Formula & Space group & Method & Hole effective mass [mₑ] \\
\hline
BaYVSn3O10 & P-1 & ML-r²SCAN+U & 19 \\
Na2Sr2B10O17(OH)2 & C2 & ML-r²SCAN & 14 \\
PtO(SeO4) & P212121 & ML-r²SCAN+rVV10 & 4 \\
N13H16O3Si & Pbca & ML-r²SCAN+rVV10 & 13 \\
Ba3Sr3Ca2Nb4O18 & P21 & ML-r²SCAN & 7 \\
Rb6AlAs3 & P21/m & ML-r²SCAN & 3 \\
Cs5LiAs2 & P63/mmc & ML-r²SCAN+rVV10 & 2.6 \\
HgZnCl3 & C2/m & ML-r²SCAN+rVV10 & 2.2 \\
NaMnP2O7 & C2 & ML-r²SCAN+U & 4 \\
K(NH3)2NH2 & C2221 & ML-r²SCAN+rVV10 & 6 \\
PbHf2O5 & Pmmn & ML-r²SCAN & 1.3 \\
Ag8Cu8Al15TcS32 & P-3m1 & ML-r²SCAN & 2.1 \\